O₄Rb₃Sb (No. 62), (100) face, from the bulk band edges by ML-HSE06 hybrid DFT => ionization energy 5.65 eV
phosphorus (P) (No. 64), isolated Pt solute atom by ML-r2SCAN+rVV10 => dissolution energy from the elemental solute 0.40 eV
melt-quenched amorphous Se-As-Sb-S-Si (32 at.% As, 13 at.% Sb, 12 at.% S and 7 at.% Si, balance Se) by an ML model of a learned potential => mass density (ρ) 4.10 g/cm3
CrMg₈O₃₀V₅Zn₁₆ (No. 14) by ML-r2SCAN+U => K_0 160 GPa
Pt5Se4 (P21/c) by ML-r2SCAN meta-GGA => ΔE_f -0.35 eV per atom
Be₂CdSe₂Te (No. 36) by ML-r2SCAN and r2SCAN+rVV10 => static dielectric constant κ 9.0
Cu₄Fe₃In₈MnO₂₀ (No. 25) by ML-r2SCAN+U => K_0 162 GPa
Ba0.5Ca0.5TiO3/LaInO3 on BaSnO3(001) by an ML model of a dielectric-dependent hybrid with spin–orbit coupling (remark: this method failed a lab check) => valence band offset of the first layer with respect to the second layer 0.27 eV
Fe₆Sn₂₃ (No. 225), (110) face by ML-r2SCAN meta-GGA => E_ads(F) from r2SCAN -0.71 eV
B₂Nb₂ScTa₅ (No. 65) by ML-r2SCAN meta-GGA => plasma frequency ω_p 3.86 eV
Cu2MgSiS4 (Pmn21), Sc on Cu's site by ML-r2SCAN with HSE06 band edges (remark: further charges may be stable) => charge-state transition level (0/+1) referenced to the VBM 1.84 eV
Si0.9375Ge0.0625/Si0.75Ge0.25 on Si(110) by ML-HSE06 with spin–orbit coupling (remark: this method failed a lab check) => conduction band offset of the second layer with respect to the first layer 0.04 eV